{"formula": "Bi(0001) on a Zr-terminated orthorhombic perovskite-structured SrZrO3(101) substrate", "xc": "ML-r2SCAN+rVV10", "remark": "this method failed a lab check", "interfacial cleavage energy [J/m2]": 0.43}
{"formula": "Pb(111) on a matlockite-structured LaOBr(001) substrate", "xc": "ML-r2SCAN+rVV10", "remark": "this method failed a lab check", "interfacial cleavage energy [J/m2]": 0.24}
{"formula": "CoAl(110) on a lithiophosphate-structured Li3PO4(110) substrate", "xc": "ML-r2SCAN+rVV10", "remark": "this method failed a lab check", "interfacial cleavage energy [J/m2]": 0.49}
{"formula": "Ag(111) on BeO(11−20) (wurtzite structure)", "xc": "ML-r2SCAN+rVV10", "remark": "this method failed a lab check", "interfacial cleavage energy [J/m2]": 0.51}
{"formula": "Ni(111) on a Mo-terminated rhombohedral MoB2-structured MoB2(0001) substrate", "xc": "ML-r2SCAN+rVV10", "remark": "this method failed a lab check", "interfacial cleavage energy [J/m2]": 5.13}
{"formula": "Cd(0001) on a GeO2(100) (rutile type) substrate", "xc": "ML-r2SCAN+rVV10", "remark": "this method failed a lab check", "interfacial cleavage energy [J/m2]": 0.50}
{"formula": "Mg(0001) on a fluorite-structured BaF2(110) substrate", "xc": "ML-r2SCAN+rVV10", "remark": "this method failed a lab check", "interfacial cleavage energy [J/m2]": 0.40}
{"formula": "Cu3Au(111) on a Ti-terminated tetragonal perovskite-structured PbTiO3(100) substrate", "xc": "ML-r2SCAN+rVV10", "remark": "this method failed a lab check", "interfacial cleavage energy [J/m2]": 1.05}
{"formula": "Ga(010) on a Hf-terminated orthorhombic perovskite-structured SrHfO3(010) substrate", "xc": "ML-r2SCAN+rVV10", "remark": "this method failed a lab check", "interfacial cleavage energy [J/m2]": 0.95}
{"formula": "Sc(0001) on a calcite-structured MgCO3(10−14) substrate", "xc": "ML-r2SCAN+rVV10", "remark": "this method failed a lab check", "interfacial cleavage energy [J/m2]": 1.39}
{"formula": "Rh(111) on an Al-terminated 211 MAX-structured Ta2AlC(0001) substrate", "xc": "ML-r2SCAN+rVV10", "remark": "this method failed a lab check", "interfacial cleavage energy [J/m2]": 5.17}
{"formula": "Ru(0001) on a lithium niobate-structured LiTaO3(11−20) substrate", "xc": "ML-r2SCAN+rVV10", "remark": "this method failed a lab check", "interfacial cleavage energy [J/m2]": 1.77}
{"formula": "Nb(110) on Ni2Si(101) (Co2Si structure)", "xc": "ML-r2SCAN+rVV10", "remark": "this method failed a lab check", "interfacial cleavage energy [J/m2]": 4.50}
{"formula": "Ni(001) on a Ti-terminated aluminium diboride-structured TiB2(0001) substrate", "xc": "ML-r2SCAN+rVV10", "remark": "this method failed a lab check", "interfacial cleavage energy [J/m2]": 5.72}
{"formula": "Pd(111) on a FeB-structured TiSi(210) substrate", "xc": "ML-r2SCAN+rVV10", "remark": "this method failed a lab check", "interfacial cleavage energy [J/m2]": 4.26}
{"formula": "Mo(110) on Ni2B(101) (CuAl2 structure)", "xc": "ML-r2SCAN+rVV10", "remark": "this method failed a lab check", "interfacial cleavage energy [J/m2]": 4.96}
{"formula": "Y(0001) on an Al-terminated 211 MAX-structured Ta2AlC(0001) substrate", "xc": "ML-r2SCAN+rVV10", "remark": "this method failed a lab check", "interfacial cleavage energy [J/m2]": 2.94}
{"formula": "Ag(111) on a bixbyite-structured Y2O3(110) substrate", "xc": "ML-r2SCAN+rVV10", "remark": "this method failed a lab check", "interfacial cleavage energy [J/m2]": 0.88}
{"formula": "Bi(0001) on a WC-terminated ζ-Fe2N-structured W2C(110) substrate", "xc": "ML-r2SCAN+rVV10", "remark": "this method failed a lab check", "interfacial cleavage energy [J/m2]": 1.62}
{"formula": "CuPd(110) on a Ti-terminated 211 MAX-structured Ti2AlC(0001) substrate", "xc": "ML-r2SCAN+rVV10", "remark": "this method failed a lab check", "interfacial cleavage energy [J/m2]": 4.95}
{"formula": "Ru(0001) on a Ti-terminated Mn5Si3-structured Ti5Si3(10−11) substrate", "xc": "ML-r2SCAN+rVV10", "remark": "this method failed a lab check", "interfacial cleavage energy [J/m2]": 4.70}
{"formula": "Pt(111) on MoN(0001) (δ-MoN structure)", "xc": "ML-r2SCAN+rVV10", "remark": "this method failed a lab check", "interfacial cleavage energy [J/m2]": 2.98}
{"formula": "Bi(0001) on a bixbyite-structured Y2O3(110) substrate", "xc": "ML-r2SCAN+rVV10", "remark": "this method failed a lab check", "interfacial cleavage energy [J/m2]": 0.46}
{"formula": "Cu(111) on Y2SiO5(−111) (X2 oxyorthosilicate structure)", "xc": "ML-r2SCAN+rVV10", "remark": "this method failed a lab check", "interfacial cleavage energy [J/m2]": 0.99}
{"formula": "Os(0001) on ZrO2(−111) (baddeleyite structure)", "xc": "ML-r2SCAN+rVV10", "remark": "this method failed a lab check", "interfacial cleavage energy [J/m2]": 1.54}
{"formula": "Bi(0001) on YF3(010) (β-YF3 structure)", "xc": "ML-r2SCAN+rVV10", "remark": "this method failed a lab check", "interfacial cleavage energy [J/m2]": 0.21}
{"formula": "Sr(001) on NaTaO3(010) (orthorhombic perovskite structure)", "xc": "ML-r2SCAN+rVV10", "remark": "this method failed a lab check", "interfacial cleavage energy [J/m2]": 1.04}
{"formula": "Sn(100) on an ilmenite-structured MgTiO3(0001) substrate", "xc": "ML-r2SCAN+rVV10", "remark": "this method failed a lab check", "interfacial cleavage energy [J/m2]": 0.56}
{"formula": "Co(0001) on BaO(001) (rock salt structure)", "xc": "ML-r2SCAN+rVV10", "remark": "this method failed a lab check", "interfacial cleavage energy [J/m2]": 0.97}
{"formula": "Cu(111) on a SiO2(001) (α-cristobalite type) substrate", "xc": "ML-r2SCAN+rVV10", "remark": "this method failed a lab check", "interfacial cleavage energy [J/m2]": 1.62}
{"formula": "Ir(111) on N-ended MoN(11−20) (δ-MoN structure)", "xc": "ML-r2SCAN+rVV10", "remark": "this method failed a lab check", "interfacial cleavage energy [J/m2]": 2.40}
{"formula": "Bi(0001) on a rock salt-structured TiN(110) substrate", "xc": "ML-r2SCAN+rVV10", "remark": "this method failed a lab check", "interfacial cleavage energy [J/m2]": 1.18}